Estimates, from a fitted model

AlBi0.9Sb0.1SeCl4 is characterized by an ML-estimated bandgap of 2.5 eV.
Sr2DyNi3O7 is characterized by an ML-estimated formation enthalpy of -2.34 eV/at..
MnSnGe2 is characterized by an ML-estimated Debye characteristic temperature of 342 K.
BaAl2SiSe6 is characterized by an ML-estimated bandgap of 3.3 eV.
CsYS2 is characterized by an ML-estimated bandgap of 3.8 eV.
MnZr2 is characterized by an ML-estimated formation enthalpy of -0.16 eV/at..
Fe0.92Ge0.08Se is characterized by an ML-estimated bandgap of 1.0 eV.
NbRu2B2 is characterized by an ML-estimated nanoindentation hardness of 8.3 GPa.
TaNiCu is characterized by an ML-estimated lattice part of the thermal conductivity of 8.0 W/(m K).
Li1.85Mn3Ni1.15O8 is characterized by an ML-estimated highest phonon frequency of 660 cm⁻¹.
Al3AuO6 is characterized by an ML-estimated volume per atom of 9.94 Å³.
Er3ScSb4 is characterized by an ML-estimated volume per atom of 27.3 Å³.
CaGe4 is characterized by an ML-estimated volume per atom of 20.6 Å³.
Be0.07Ca0.93O is characterized by an ML-estimated formation enthalpy of -3.26 eV/at..
P63cm Rb2Mg2Ta6S6N6O3 is characterized by an ML-estimated lattice constant a of 6.8 angstroms.
Cs6AlO6 is characterized by an ML-estimated formation enthalpy of -1.67 eV/at..